Estimates for ideal, clean interfaces

At the surrogate r2SCAN+rVV10 level, the hexagonal LaCu2(0001)/cubic BP(111)B interface (remark: this method failed a lab check: work of separation) shows a work of separation of 2.34 J m⁻².

According to surrogate r2SCAN+rVV10, Fm-3m Yb(111) on Fd-3m Si(100) (remark: this method failed a lab check: work of separation) has a work of separation of 2.95 J m⁻².

At the surrogate r2SCAN+rVV10 level, the hcp Er(0001)/orthorhombic RuB2(001) interface shows a work of separation of 4.04 J m⁻².

According to surrogate r2SCAN+rVV10, the delafossite PtCoO2(0001)/tetragonal InGaAs2(001) [zincblende (100)] interface (remark: this method failed a lab check: work of separation) has a work of separation of 3.49 J m⁻².

According to surrogate r2SCAN+rVV10, the trigonal MgBe2N2(10-11)/tetragonal ThOS(001) interface has a work of separation of 0.55 J m⁻².

According to surrogate r2SCAN+rVV10, the AgMg(110)–Sn-terminated orthorhombic perovskite-structured CaSnO3(010) interface (remark: this method failed a lab check: a work of adhesion's change between two substrates) has a work of separation of 2.08 J m⁻².

At the surrogate r2SCAN+rVV10 level, the rhombohedral NdAlO3(01-12)/orthorhombic GeAsSe(001) interface shows a work of separation of 0.58 J m⁻².

At the surrogate r2SCAN+rVV10 level, Zn(0001) on BaWO4(101) (scheelite structure) (remark: this method failed a lab check: a work of adhesion's change between two substrates) shows a work of separation of 0.36 J m⁻².

According to surrogate r2SCAN+rVV10, the TiAl3-type NbGa3(112)/tetragonal PtS(112) interface (remark: this method failed a lab check: work of separation) has a work of separation of 2.14 J m⁻².

At the surrogate r2SCAN+rVV10 level, P63/mmc Zr(10-11) on C2/m AlNbO4(110) (remark: this method failed a lab check: work of separation) shows a work of separation of 2.73 J m⁻².

At the surrogate r2SCAN+rVV10 level, the cubic AlAs(100)/cubic CaTe(100) interface shows a work of separation of 0.58 J m⁻².

According to surrogate r2SCAN+rVV10, the orthorhombic BiInO3(110)/cubic CsF(100) interface has a work of separation of 0.51 J m⁻².

According to surrogate r2SCAN+rVV10, the cubic CuCl(110)/monoclinic Gd3BiO3(20-1) interface has a work of separation of 1.6 J m⁻².

According to surrogate r2SCAN+rVV10, the trigonal TiTe2(0001)/enargite-type Cu3PSe4(010) interface (remark: this method failed a lab check: work of separation) has a work of separation of 0.35 J m⁻².

At the surrogate r2SCAN+rVV10 level, Cmcm HfTe5(021) on P63/mmc Mo2GaC(0001) shows a work of separation of 2.49 J m⁻².

According to surrogate r2SCAN+rVV10, the antifluorite Rh2P(110)/tetragonal TiAl3(001) interface has a work of separation of 3.85 J m⁻².

At the surrogate r2SCAN+rVV10 level, Pm-3m ZrRh3(110) on P21/m TaSe3(001) shows a work of separation of 2.24 J m⁻².

According to surrogate r2SCAN+rVV10, Li(110) on AlPO4(10−12) (berlinite structure) (remark: this method failed a lab check: a work of adhesion's change between two substrates) has a work of separation of 1.78 J m⁻².

At the surrogate r2SCAN+rVV10 level, the orthorhombic Cu3Ge(001)/1T-PtTe2(0001) interface shows a work of separation of 1.05 J m⁻².

According to surrogate r2SCAN+rVV10, Ca(111) on NbO(110) (niobium monoxide structure) (remark: this method has passed no lab check, and failed one on pairs that react) has a work of separation of 2.38 J m⁻².

According to surrogate r2SCAN+rVV10, Fm-3m HfO2(110) on Pnma YAlO3(100) has a work of separation of 2.45 J m⁻².

At the surrogate r2SCAN+rVV10 level, the monoclinic Ni3Sn4(001)/cubic NbC(100) interface shows a work of separation of 1.77 J m⁻².

According to surrogate r2SCAN+rVV10, the hexagonal LaCu2(0001)/M-GdNbO4(010) interface (remark: this method failed a lab check: work of separation) has a work of separation of 1.33 J m⁻².

According to surrogate r2SCAN+rVV10, the cubic LaTe(100)/hexagonal Mo2GaC(10-12) interface has a work of separation of 2.02 J m⁻².

At the surrogate r2SCAN+rVV10 level, the orthorhombic PtGe2(110)/tetragonal Y2BiO2(103) interface shows a work of separation of 1.09 J m⁻².

At the surrogate r2SCAN+rVV10 level, the body-centered cubic Mo(110)/rutile-type CoF2(110) interface (remark: this method failed a lab check: work of separation) shows a work of separation of 1.38 J m⁻².

At the surrogate r2SCAN+rVV10 level, the CuAu(101)–TaN(11−20) (ε-TaN type) interface (remark: this method has passed no lab check, and failed one on pairs that react) shows a work of separation of 1.57 J m⁻².

According to surrogate r2SCAN+rVV10, the orthorhombic HfSi2(001)/hexagonal SrAg5(10-10) interface has a work of separation of 1.85 J m⁻².

At the surrogate r2SCAN+rVV10 level, the Ni(111)–TiSi2(001) (C49 type) interface (remark: this method has passed no lab check, and failed one on pairs that react) shows a work of separation of 4.3 J m⁻².

According to surrogate r2SCAN+rVV10, Pm-3m TbZn(111) on P42/mnm TaO2(101) has a work of separation of 2.51 J m⁻².

According to surrogate r2SCAN+rVV10, the cubic PbS(100)/tetragonal Sr3Ti2O7(001) interface has a work of separation of 0.58 J m⁻².

At the surrogate r2SCAN+rVV10 level, the hexagonal close-packed Lu(0001)/tetragonal ZrSiSe(001) interface shows a work of separation of 2.07 J m⁻².